The following values are all machine-learning estimates of the named functional's results, rather than calculations or measurements. Some random noise has been added.

The segregation energy (minimum dopant energy over interface sites minus its energy within the semiconductor) that ML-estimated r2SCAN assigns to the Te-on-Si substitution at the interface that Si(001) forms with IrSn (relaxed from COD 1522618) (remark: an idealized interface) is about -1.59 eV.
In ML-estimated r2SCAN, the segregation energy (dopant energy at the best interface site minus that inside the semiconductor) associated with an interstitial F atom at the interface of TiCu2Al on Si(111) (remark: an idealized interface) is -1.4 eV.
This section concerns interstitial W at the interface that Ge(111) forms with TaNi2 (relaxed from COD 1522278) (remark: an idealized interface), whose segregation energy (final minus initial energy as the dopant leaves the semiconductor interior for the best interface site) in ML-estimated r2SCAN is -3.36 eV.
For the segregation energy (dopant energy at the best interface site minus that inside the semiconductor) for an extra Cr atom between lattice sites at an interface site in the Ta/Si(001) stack (remark: an idealized interface), the ML-estimated r2SCAN value is -3.4 eV.
ML-estimated r2SCAN solute segregation energy (energy with the dopant at its preferred interface site less that with it in the semiconductor) for interstitial Co in the interfacial region of Mo (bcc)/Ge(001) (remark: an idealized interface): about -2.50 eV.
The entry for interstitial N at the junction of amorphous ScTaO4 and Si(001) (remark: an idealized interface; a learned potential made the glass) records the ML-estimated r2SCAN segregation energy (minimum dopant energy over interface sites minus its energy within the semiconductor) as -1.0 eV.
